1. La2YCuTe5 (space group Cmc21), copper-on-lanthanum antisite (Cu(La)): ML-DD-RSH-CAM (remark: further charges may be stable) (+1/0) CTL above the VBM 0.01 eV